Surrogate-model predictions

At the surrogate r2SCAN+rVV10 level, SrSnO3(010) on top of BeS(110) shows a separation work of 0.95 J m-2.

According to surrogate r2SCAN+rVV10, NbPd3(001) on top of CaGa2As2(10-14) (remark: this method failed a lab check: work of separation) has a separation work of 2.19 J m-2.

At the surrogate r2SCAN+rVV10 level, NiSb(10-10) on top of Ni3Ge(100) shows a separation work of 2.98 J m-2.

According to surrogate r2SCAN+rVV10, trigonal SiO2(10-10) on top of ZrS2(0001) has a separation work of 1.05 J m-2.

According to surrogate r2SCAN+rVV10, Cu(111) on top of Mg2Si(111) (remark: this method failed a lab check: work of separation) has a separation work of 1.74 J m-2.

At the surrogate r2SCAN+rVV10 level, a Cu(001) coating on TiO2(110) (rutile structure) (remark: this method failed a lab check: a work of adhesion's change between two substrates) shows an ideal work of separation (W_sep) of 1.4 J m-2.

According to surrogate r2SCAN+rVV10, a Bi(0001) coating on TaB(101) (CrB type) (remark: this method has passed no lab check, and failed one on pairs that react) has an ideal work of separation (W_sep) of 1.51 J m-2.

At the surrogate r2SCAN+rVV10 level, CuAl2(110) on top of PbSe(111) (remark: this method failed a lab check: work of separation) shows a separation work of 0.81 J m-2.

At the surrogate r2SCAN+rVV10 level, Fe(110) on BaO(110) (rock salt structure) (remark: this method failed a lab check: a work of adhesion's change between two substrates) shows an ideal work of separation (W_sep) of 1.27 J m-2.

At the surrogate r2SCAN+rVV10 level, Li2AgSb(110) on top of SnO2(100) shows a separation work of 1.47 J m-2.

At the surrogate r2SCAN+rVV10 level, Cu(100) on top of CoGe(001) shows a separation work of 3.08 J m-2.

According to surrogate r2SCAN+rVV10, SrCl2(110) on top of CsCl(110) has a separation work of 0.44 J m-2.

At the surrogate r2SCAN+rVV10 level, TmAu(100) on top of CaSO4(010) (remark: this method failed a lab check: work of separation) shows a separation work of 0.92 J m-2.

At the surrogate r2SCAN+rVV10 level, PtSe2(0001) on top of Cu2CdGeTe4(001) (remark: this method failed a lab check: work of separation) shows a separation work of 0.38 J m-2.

At the surrogate r2SCAN+rVV10 level, Ag2SO4(001) on top of Rb2Se(111) shows a separation work of 0.44 J m-2.

According to surrogate r2SCAN+rVV10, Pb2ZrTiO6(100) [perovskite (110)] on top of LaLuO3(100) has a separation work of 2.73 J m-2.

At the surrogate r2SCAN+rVV10 level, CuMnAs(100) on top of AlInAs2(100) [zincblende (110)] (remark: this method failed a lab check: work of separation) shows a separation work of 1.2 J m-2.

According to surrogate r2SCAN+rVV10, TmTl(100) on top of CaF2(110) (remark: this method failed a lab check: work of separation) has a separation work of 1.24 J m-2.

At the surrogate r2SCAN+rVV10 level, Pd(111) on top of cubic CdSe(111)A (remark: this method failed a lab check: work of separation) shows a separation work of 1.77 J m-2.

According to surrogate r2SCAN+rVV10, PtSi(100) on top of Ti3Al(10-10) has a separation work of 4.01 J m-2.

According to surrogate r2SCAN+rVV10, R-3m PtCoO2(0001) on P-3m1 Ta2C(0001) has a separation work of 7.47 J m-2.

At the surrogate r2SCAN+rVV10 level, NiCl2(0001) on top of Na2S(111) shows a separation work of 0.25 J m-2.

At the surrogate r2SCAN+rVV10 level, NaAlF4(010) on top of HoNiSb(110) shows a separation work of 0.52 J m-2.

According to surrogate r2SCAN+rVV10, I4/mcm Ta2Si(101) on R-3m RbTmO2(10-14) (remark: this method failed a lab check: work of separation) has a separation work of 1.45 J m-2.